Rough figures, taken from calculations and perturbed at random.

Note on a titanium-on-gallium substitution adjacent to an oxygen interstitial in monoclinic gallium oxide: pair binding energy (neutral pair from neutral constituents, energy cost of separating the pair) with approximate HSE is about 1.1 eV.
Our approximate r²SCAN+rVV10 with HSE06 band edges estimate of the conduction band offset ΔEc (positive if lower in HfS2) for MgI2/HfS2 bilayer is about 2.4 eV.
What does approximate r²SCAN give for the upper limit of the migration energy for three-dimensional diffusion of Pd migration by the interstitial mechanism in GeO2 (P3121, α-quartz, charge 0)? 1.4 eV.
Evaluating the maximum E_saddle among steps that move the dopant for the cadmium–vacancy pair moving on the magnesium sublattice in rock-salt magnesium oxide (Fm-3m, No. 225, charge state -2) with approximate r²SCAN gives about 1.47 eV.
This section concerns WTe2(001) on a NbPd3(101) substrate, whose ideal work of separation in approximate r²SCAN+rVV10 is about 2.2 J/m^2.
Approximate HSE predicts the pair binding energy ((Mg_Hf-W_Hf)^{3-} from Mg_Hf^{2-} + W_Hf^{1-}, energy cost of separating the pair) for a magnesium-on-hafnium substitution adjacent to a tungsten-on-hafnium substitution in monoclinic hafnium oxide to be about -0.4 eV.
For the maximum E_saddle among steps that move the dopant for the scandium–vacancy pair moving on the tin sublattice in rutile tin dioxide (P42/mnm, No. 136, charge state -5) (remark: r2SCAN's barrier changed by -0.33 eV from the smaller supercell to the larger, so it may not be converged in the cell's size; The guest and the vacancy have formal charges of one sign, so they may repel, and be kept together only by the definition), the approximate r²SCAN value is about 2.8 eV.
The approximate r²SCAN prediction for the grain-boundary segregation free energy ΔG_seg of Zn dissolved in Co (hcp) at 400 K is 0.15 eV.
In the case of interstitial calcium diffusion in monoclinic hafnium oxide (P21/c, No. 14, charge state +2), the migration energy barrier Em parallel to the (-1 0 2) plane from approximate HSE is about 2.3 eV.
Based on approximate HSE, the pair binding energy ((Mg_B-Mg_B)^{2-} from Mg_B^{1-} + Mg_B^{1-}, energy cost of separating the pair) for Mg on B's site next to Mg on B's site in h-BN (P63/mmc) (remark: Mg_B–Mg_B can rearrange into a lower defect) is estimated at about 0.58 eV.
Approximate r²SCAN lowest site segregation energy ΔE_seg for the Pt host with Sn solute at T = 700 K: about -0.51 eV.
This section concerns a substitutional gallium atom adjacent to the fluorine interstitial in diamond cubic silicon, whose pair binding energy (neutral pair from neutral constituents, energy cost of separating the pair) in approximate HSE is 1.78 eV.
